Estimates for ideal, clean interfaces

| compound | functional | work of separation [J/m²] |
|---|---|---|
| I41/a SrWO4(001) on Cmc21 Rb2Se3(010) | estimated r²SCAN+rVV10 | 0.45 |